Rough figures, taken from calculations and perturbed at random.

The value we adopt for the approximate r²SCAN+rVV10 interface separation energy of Pt(001) on BiOCl(001) (matlockite structure) (remark: this method failed a lab check: a work of adhesion's change between two substrates) is 0.41 J/m^2.
Within the approximate r²SCAN approximation, the max. E_TS over solute jumps for vacancy-mediated carbon diffusion on the oxygen sublattice in rocksalt magnesia (Fm-3m, neutral, unpaired electrons: 2) (remark: If the spin changes on the way, to 0 unpaired electrons, the barrier in r2SCAN could be as low as 3.45 eV; If the spin changes on the way, to 0 unpaired electrons, the barrier in HSE06 could be as low as 3.22 eV) takes the value 3.07 eV.
When the H(i)-B(Al) associate in wurtzite aluminium nitride (P63mc) is treated with approximate HSE06, the E_bind (neutral pair from neutral constituents, isolated defects minus complex) is about 0.8 eV.
The entry for crystalline MoZrC2 on amorphous Al2O3 with 4.5 O/nm² between them (remark: a learned potential made the glass) records the approximate r²SCAN unrelaxed interfacial separation energy per unit area as 2.40 J/m^2.
System: carbon substituted for germanium or silicon at the interface of Ge grown on Si(110) (1.59×10¹⁴/cm²); functional: approximate HSE06; energy of the substitutional solute deep inside the Ge region, relative to the primary interface site: 0.21 eV.
The approximate r²SCAN prediction for the ΔE relative to the closest pair (lowest found, q = 0, d = 4.19 Å) of the Ta(Hf)-N(O) associate in ordered Hf0.5Zr0.5O2 (Pc, atomically ordered alloy) is about 0.4 eV.
Note on a GaN(10-10) [P63mc]/SiO2(001) [P41212] junction: barrier height for holes going from GaN to SiO2 with approximate r²SCAN+rVV10 with HSE06 band edges is about 1.84 eV.
Within the approximate HSE06 + SOC approximation, the bulk-to-site segregation energy for As for Si in plane 1 (site 1, with 1 Ti, 1 Ge and 2 Si as neighbours) at a contact of amorphous Ti0.50(Si,Ge)0.50 on Si0.5Ge0.5, sample 3 takes the value about -1.48 eV.
[approximate HSE06] The E_bind (E_F = E_v + E_g/2, isolated defects minus complex) for Ti on Ga's site next to interstitial O in β-Ga2O3 (C2/m) is 0.44 eV.
The approximate r²SCAN result for the activation energy for diffusion of vacancy-mediated magnesium diffusion on the rhodium sublattice in fcc metallic rhodium (Fm-3m) is 3.53 eV.
The value we adopt for the approximate r²SCAN E_bind ((Y(Al)–V(Al))^2- from Y(Al)^0 + V(Al)^2-, isolated defects minus complex) of the V(Al)-Y(Al) associate in wurtzite aluminium nitride (P63mc) (remark: Y_Al–v_Al can rearrange into a lower defect; v_Al can rearrange into a lower defect) is 0.92 eV.
For an interfacial P_Ge or P_Si defect in the Si0.5Ge0.5/Si(110) heterostructure (0.6×10¹⁴/cm²) (remark: the alloy is an ordered stand-in), the E(impurity at interface) − E(impurity in bulk Si) at the approximate r²SCAN level of theory is 0.05 eV.
